All results below come from a machine-learned surrogate that estimates what the named method would give; none is a calculation or measurement. Some random noise has been added.

Surrogate r²SCAN interfacial work of separation (both surfaces relaxed, impurity retained by the one that binds it more strongly) for titanium nitride (001)/lithium tantalate (11-20) with F at a dose of 1.2e15 cm^-2 between film and substrate (remark: not checked against measurements): about 0.8 J/m².
The entry for nickel (111) on polar orthorhombic hafnia-structured zirconia (100) with 6.5 atoms of N per square nanometre between them (remark: not checked against measurements) records the surrogate r²SCAN work of separation (relaxed separated slabs minus the joined interface, per unit area, with the impurity on its preferred side) as 0.55 J/m².
Result for the molybdenum (110)/TaN-terminated ditantalum nitride (11-21) stack with 7.8e14 B atoms per square centimetre between the layers (remark: this method has passed no lab check, and failed one on pairs that react), surrogate r2SCAN+rVV10 level, relaxed separation energy per unit area: 5.1 J/m².
Method: surrogate r²SCAN; property: relaxed work of separation (cost per unit area of detaching the film, with the impurity on the more favourable face); structure: the indium (101)/C54-structured titanium disilicide (010) boundary decorated with a sheet density of 3.7e14 Mg atoms per cm² (remark: not checked against measurements); value: 1.2 J/m².
Density functional theory with surrogate r2SCAN+rVV10 puts the relaxed work of separation for bismuth (0001) in contact with Mo-terminated molybdenum diboride (0001) across an interface containing 1.43 ML of Cr (remark: this method has passed no lab check, and failed one on pairs that react) at 2.6 J/m².
For a film of gold (111) on corundum-structured gallium oxide (11-20) with 1/4 ML of Ti at the interface (remark: this method failed a lab check: a work of adhesion's change between two substrates), the relaxed interfacial work of separation expected from surrogate r2SCAN+rVV10 is 1.5 J/m².
In the case of gold (111) in contact with corundum-structured gallium oxide (11-20) across an interface containing 3.9e14 atoms/cm² of N (remark: this method failed a lab check: a work of adhesion's change between two substrates), the relaxed work of separation (impurity left on the energetically preferred surface) from surrogate r2SCAN+rVV10 is 0.69 J/m².
For the work of adhesion (energy per area to part the interface into relaxed surfaces, leaving the impurity where the energy is lower) for a film of copper (001) on tantalum disilicide (0001) with P impurities at 8.5e14 cm⁻² at the interface (remark: not checked against measurements), the surrogate r²SCAN value is 2.0 J/m².
For the silver (111)/corundum-structured alumina (0001) interface with 0.58 ML of Cl (remark: this method failed a lab check: a work of adhesion's change between two substrates), we find the surrogate r2SCAN+rVV10 work of separation (relaxed, with the impurity staying on whichever surface gives the lower energy) to be about 0.7 J/m².
We report the surrogate r2SCAN+rVV10 separation energy per unit area (after relaxation, impurity kept on the side that minimizes the energy) for titanium aluminide (101) bonded to Hf-terminated strontium hafnate (101) with an amount of P equivalent to 2/3 ML in between (remark: this method failed a lab check: a work of adhesion's change between two substrates) as 1.02 J/m².
The surrogate r2SCAN+rVV10 number for the relaxed separation energy per unit area of an interface holding B at 2.5 atoms per nm² between scandium (0001) and Ta-terminated ditantalum boride (001) (remark: this method has passed no lab check, and failed one on pairs that react) is about 4.08 J/m².
The surrogate r2SCAN+rVV10 relaxed separation work for potassium (110) on lanthanum aluminate (11-20) with O at 8.2 atoms per nm² between them (remark: this method failed a lab check: a work of adhesion's change between two substrates) is about 1.0 J/m².
Surrogate r²SCAN | palladium (111) in contact with molybdenum monocarbide (10-10) across an interface containing N impurities at 4.9e14 cm⁻² (remark: not checked against measurements) | work of separation (relaxed, with the impurity staying on whichever surface gives the lower energy) | 2.5 J/m²
With the surrogate r²SCAN functional, the interfacial work of separation (both surfaces relaxed, impurity retained by the one that binds it more strongly) for the molybdenum (110)-on-Mo-terminated strontium molybdate(IV) (001) interface carrying an amount of F equivalent to 0.44 ML (remark: not checked against measurements) works out to about 0.92 J/m².
Surrogate r2SCAN+rVV10 puts the relaxed adhesion energy (work per area to split the interface, minimized over which surface keeps the impurity) for the nickel (111)/aluminum nitride (10-10) junction incorporating 9.7 P atoms per square nanometre (remark: this method failed its lab check) at about 1.2 J/m².
Turning to tin (100) on lithium tantalate (11-20) with 13.9 atoms/nm² of C trapped beneath the film (remark: not checked against measurements), the surrogate r²SCAN interfacial work of separation (both surfaces relaxed, impurity retained by the one that binds it more strongly) amounts to about 0.4 J/m².
This section concerns the titanium nitride (001)/La-terminated lanthanum oxyorthosilicate (010) interface after the addition of 12.9 atoms of C per square nanometre (remark: this method failed a lab check: a work of adhesion's change between two substrates), whose work of separation after relaxation in surrogate r2SCAN+rVV10 is 0.2 J/m².
